This thesis concerns NaY(W2O5)2, which has an ML-estimated refractive index of 2.5.
Chapter 3 focuses on CsLaZnSe3, with an ML-estimated high-frequency dielectric constant of 4.84.
ML-estimated characteristic Debye temperature of Au2PdSi3 at 300 K: 252 K
The standard ML-estimated band gap of LaH0.92I1.8F0.2 is 4.00 eV.
The ML-estimated mean atomic volume of LaReMoO8 at room temperature is 16.55 Å³.
Short answer: ML-estimated formation enthalpy of Ca(AlH4)2 is -0.20 eV/atom.
What's the ML-estimated highest optical phonon frequency of Sm2MnFeO6? It's 629 cm⁻¹.
Sample: ScIn(BO3)2. Known ML-estimated highest optical phonon frequency: 1135 cm^-1.